| Formula | Symmetry | System | Method | E_surf [J/m^2] |
|---|---|---|---|---|
| AgGaTeSe (0 1 0) surface | Cc, monoclinic | - | ML-r2SCAN | 0.30 |
| YLu2ScAs4 (0 1 0) surface | I212121, orthorhombic | - | ML-r2SCAN | 0.82 |
| NaCaO | P4/nmm | (001) surface | ML-PBEsol | 0.27 |
| MgZnS2 (1 1 3) surface | P-4m2, tetragonal | - | ML-r2SCAN+rVV10 | 0.80 |
| Rb2Zn6O7 | Pnnm | (110) surface | ML-r2SCAN | 0.76 |
| Hf2MnCd3 (21-30) surface | P63/mmc, hexagonal | - | ML-PBEsol | 1.43 |
| Cs3HS2O8 (0 0 1) surface | C2/m, monoclinic | - | ML-r2SCAN | 0.18 |
| Ba4Pd3Si16As4 | P-43n | (100) surface | ML-r2SCAN | 0.87 |